Estimates, from a fitted model

# ML-estimated band gap [eV]
Ca3Ga2N4 | 2.9
Sr3CaP2O9 | 7.0
In0.69Ga0.31N | 1.4
ScMgO3 | 5.3
ScCuMn0.0005Ca0.0095O2 | 3.9
La0.5Y0.5H3 | 2.3
AlSb2Zr2Cl4 (P-1, No. 2) | 1.1
Nb2Tl4O11 | 2.4
Nd0.25La1.75Co2Se2O3 | 1.4
In0.92Al0.08S | 1.9
La0.9Pr0.1CuSeO | 2.8
Ag6SbS5Br | 1.4
Pd0.4W0.6S2 | 1.2
Ga(BrO3)3 | 4.8
cesium hexachloroantimonate | 3.5
Mg0.76GeMn0.24N2 (Pna21, No. 33) | 3.2
scandium tantalate | 5.1
Zr0.59Ti0.41S3 | 1.4
Be2ClN | 5.4
MnBi2Te3.6S0.4 | 0.20
LaCuTe0.3Ge0.7O (P4/nmm, No. 129) | 1.1
Si0.05Ge0.95O2 | 5.0
Mn2Te2Cl2O5 | 3.4
CsNa2Sb0.99As0.01 | 0.75
NaSbAs2O1.2S4.8 | 2.2
Cu2.02Zn0.91Sn1.04S0.26Se3.74 | 1.0
BaGe2MnO6 | 3.2
Ag0.4Li0.6SbS2 | 1.8
In23.3Bi2.7S38 | 1.9
SiWO4 | 1.7
Rb3Hf4Nb2AsSe13 | 0.8
Cc Nd2SiAg2Se6 | 1.9